Learned estimates of DFT results for known or invented materials:

SrMgGe (strontium magnesium germanide) (Pnma), Ge-site Sb (Sb(Ge))
functional: ML-r2SCAN with HSE06 band edges
remark: further charges may be stable
ε(+1/0) − Ev: 0.35 eV

BaYCuTe3 (barium yttrium copper telluride) (Cmcm), Ba-site Gd (Gd(Ba))
functional: ML-r2SCAN+rVV10 with HSE06 band edges
remark: further charges may be stable; 4f levels left out
ε(+1/0) − Ev: 1.11 eV

ErMoO4F (C2/m), O-site vacancy (V(O))
functional: ML-HSE06 hybrid DFT
remark: further charges may be stable; 4f levels left out
ε(+1/0) − Ev: 4.59 eV

Ba5Pt2O9 (P321), Br on O's site
functional: ML-r2SCAN with HSE06 band edges
remark: further charges may be stable
ε(+1/0) − Ev: 1.62 eV

Ca4Sn3HN7 (P21/m), Sn on the Ca site (Sn(Ca))
functional: ML-r2SCAN with HSE06 band edges
remark: further charges may be stable
ε(+1/0) − Ev: 1.49 eV

LiC2N3 (Cmc21), interstitial N (N(i))
functional: ML-HSE06 hybrid DFT
remark: further charges may be stable
ε(+1/0) − Ev: 1.84 eV

TiSnO3 (titanium tin oxide) (P21/m), Ti-site Cr (Cr(Ti))
functional: ML-r2SCAN+rVV10 with HSE06 band edges
remark: further charges may be stable
ε(+1/0) − Ev: 0.69 eV

CaMg2N2 (P-3m1), Al on Mg's site
functional: ML-DD-RSH-CAM
remark: further charges may be stable
ε(+1/0) − Ev: 3.75 eV

ScAsO4 (I41/amd), O-site H (H(O))
functional: ML-HSE06 hybrid DFT
remark: further charges may be stable
ε(+1/0) − Ev: 3.60 eV

InVO4 (P2/c), Sn on In's site
functional: ML-r2SCAN with HSE06 band edges
remark: further charges may be stable
ε(+1/0) − Ev: 2.52 eV

SrAgAsO4 (Cmcm), As-site C (C(As))
functional: ML-r2SCAN with HSE06 band edges
remark: further charges may be stable
ε(+1/0) − Ev: 0.66 eV

BaIn2Te4 (barium indium telluride) (Fddd), Te on the In site (Te(In))
functional: ML-HSE06 hybrid DFT
remark: further charges may be stable
ε(+1/0) − Ev: 0.88 eV